ML-GGA-PBEsol gives monoclinic Th5ScN6 (C2/m) a formation energy of -1.68 eV/atom.

ML-r²SCAN gives orthorhombic Ga2ZrPt (Cmme) a formation energy of -0.83 eV/atom.

ML-r²SCAN+U predicts that FrCrCuF9 (C2) has a formation energy of -2.29 eV/atom.

ML-r²SCAN+rVV10 predicts that Ge2WO7 (Ima2) has a formation energy of -1.94 eV/atom.

ML-r²SCAN gives monoclinic TaLu3ErLa3O13 (C2/c) a formation energy of -3.74 eV/atom.

ML-r²SCAN gives tetragonal CuNbGe (I4/mmm) a formation energy of -0.32 eV/atom.

ML-r²SCAN predicts that orthorhombic Al13Cr7 (Pmmm) has a formation energy of -0.15 eV/atom.

ML-r²SCAN predicts that monoclinic Rh6RuIrV2Mn (C2/m) has a formation energy of -0.30 eV/atom.

ML-r²SCAN gives tetragonal RhPt2Mo (P4/mmm) a formation energy of -0.22 eV/atom.

ML-r²SCAN gives monoclinic La5O10Se2Cl3 (C2/m) a formation energy of -2.82 eV/atom.

ML-r²SCAN gives rhombohedral Al4Ir2Rh (R-3m) a formation energy of -0.99 eV/atom.

ML-r²SCAN predicts that hexagonal HfCa15 (P-6m2) has a formation energy of 0.07 eV/atom.